A fitted model's guesses for known or invented materials (not first-principles results):

At the ML-r2SCAN+rVV10 level, the Pb(001)/YTaO4(010) interface (remark: this method failed a lab check) shows a min(W_sep, 2γ_metal) of 0.330 J m-2.

At the ML-r2SCAN+rVV10 level, RuAl(110) on MgTiO3(10−14) (ilmenite structure) (remark: this method failed a lab check) shows a min(W_sep, 2γ_metal) of 1.24 J m-2.

According to ML-r2SCAN+rVV10, the Cr(110)/B-ended MgB2(10−14) interface (remark: this method failed a lab check) has a min(W_sep, 2γ_metal) of 3.33 J m-2.

According to ML-r2SCAN+rVV10, the K(110)/LaScO3(001) interface (remark: this method failed a lab check) has a min(W_sep, 2γ_metal) of 0.253 J m-2.

According to ML-r2SCAN+rVV10, the CuZn(110)/ReO3(110) interface (remark: this method failed a lab check) has a min(W_sep, 2γ_metal) of 0.84 J m-2.

According to ML-r2SCAN+rVV10, the Ir(001)/LiF(110) interface (remark: this method failed a lab check) has a min(W_sep, 2γ_metal) of 0.68 J m-2.

At the ML-r2SCAN+rVV10 level, TiAl(101) on CaCO3(10−14) (calcite structure) (remark: this method failed a lab check) shows a min(W_sep, 2γ_metal) of 0.79 J m-2.

According to ML-r2SCAN+rVV10, Zn(0001) on MoSi-ended Mo5Si3(110) (W5Si3 structure) (remark: this method failed a lab check) has a min(W_sep, 2γ_metal) of 1.12 J m-2.

At the ML-r2SCAN+rVV10 level, the Pt(001)/TiC(110) interface (remark: this method failed a lab check) shows a min(W_sep, 2γ_metal) of 5.1 J m-2.

At the ML-r2SCAN+rVV10 level, Mo(110) on CuAlO2(01−12) (delafossite structure) (remark: this method failed a lab check) shows a min(W_sep, 2γ_metal) of 2.07 J m-2.

At the ML-r2SCAN+rVV10 level, the Pb(001)/ZnF2(110) interface (remark: this method failed a lab check) shows a min(W_sep, 2γ_metal) of 0.414 J m-2.

At the ML-r2SCAN+rVV10 level, the Cr(110)/MoO2(−101) interface (remark: this method failed a lab check) shows a min(W_sep, 2γ_metal) of 3.18 J m-2.

At the ML-r2SCAN+rVV10 level, W(110) on MoO2(010) (tugarinovite structure) (remark: this method failed a lab check) shows a min(W_sep, 2γ_metal) of 3.25 J m-2.

According to ML-r2SCAN+rVV10, the Ta(110)/B-ended Mo2B(001) interface (remark: this method failed a lab check) has a min(W_sep, 2γ_metal) of 5.7 J m-2.

At the ML-r2SCAN+rVV10 level, the CuPd(110)/SnO2(101) interface (remark: this method failed a lab check) shows a min(W_sep, 2γ_metal) of 1.80 J m-2.

At the ML-r2SCAN+rVV10 level, the Ga(010)/MgO(110) interface (remark: this method failed a lab check) shows a min(W_sep, 2γ_metal) of 1.49 J m-2.

According to ML-r2SCAN+rVV10, the Rh(111)/MoC(10−11) interface (remark: this method failed a lab check) has a min(W_sep, 2γ_metal) of 4.73 J m-2.

At the ML-r2SCAN+rVV10 level, the Rh(111)/WC-ended W2C(110) interface (remark: this method failed a lab check) shows a min(W_sep, 2γ_metal) of 4.79 J m-2.

At the ML-r2SCAN+rVV10 level, the Ni(111)/HfSi2(101) interface (remark: this method failed a lab check) shows a min(W_sep, 2γ_metal) of 3.93 J m-2.

According to ML-r2SCAN+rVV10, the Cr(110)/TaB(111) interface (remark: this method failed a lab check) has a min(W_sep, 2γ_metal) of 4.54 J m-2.

At the ML-r2SCAN+rVV10 level, Cr(110) on NbN(001) (rock salt structure) (remark: this method failed a lab check) shows a min(W_sep, 2γ_metal) of 2.81 J m-2.

According to ML-r2SCAN+rVV10, the Ag(111)/Re-ended ReB2(0001) interface (remark: this method failed a lab check) has a min(W_sep, 2γ_metal) of 2.48 J m-2.

At the ML-r2SCAN+rVV10 level, the Na(110)/VSi2(0001) interface (remark: this method failed a lab check) shows a min(W_sep, 2γ_metal) of 0.53 J m-2.

According to ML-r2SCAN+rVV10, the Ce(001)/W-ended W2B(001) interface (remark: this method failed a lab check) has a min(W_sep, 2γ_metal) of 2.89 J m-2.